Estimated by a model fitted to DFT

{"formula": "TiN(001)/β-gallia-type Ga₂O₃(100)", "xc": "surrogate r2SCAN+rVV10", "remark": "this method failed a lab check: a work of adhesion's change between two substrates", "work of separation [J/m²]": 0.79}
{"formula": "L12 Ni₃Si(111)/hexagonal V₂AlC(0001)", "xc": "surrogate r2SCAN+rVV10", "work of separation [J/m²]": 5.45}